According to ML-r2SCAN+rVV10, trigonal Se(10-10) with a cubic YNiSb(110) overlayer (remark: this method failed a lab check) has a work of separation (WoS) of 1.89 J/m².
According to ML-r2SCAN+rVV10, amorphous P13Se49Nb38 (remark: a learned potential made the glass) has a mass density (ρ) of 5.46 g/cm^3.
At the ML-r2SCAN+U level, Y4SiTe4S4 (F-43m, no. 216) (remark: without LO-TO splitting) shows a highest optical phonon frequency at Γ of 404 cm-1.
According to ML-r2SCAN+rVV10, Rb2BaCl6 (P-1) has a formation energy from the elements of -2.08 eV atom⁻¹.
According to ML-hybrid DFT (HSE06), the (010) surface of La2Co(SO4)2(TeO3)2 (P-1) (from the bulk band edges) has an ionization potential of 7.19 eV.
At the ML-DFT (r2SCAN) level, the (112) surface of yttrium zirconium oxide (Y4Zr3O12) (P-1, no. 2) shows a γ_surf of 1.00 J/m².
According to ML-r2SCAN+U, ZnNiP2O7 (P2_1/c, no. 14) has an electron effective mass of 24.6 m₀.
According to ML-hybrid DFT (HSE06), aluminum incorporated on the magnesium sublattice in magnesium zinc selenide (MgZn7Se8) (F-43m, no. 216) (remark: further charges may be stable) has a (+/0) CTL above the VBM of 2.50 eV.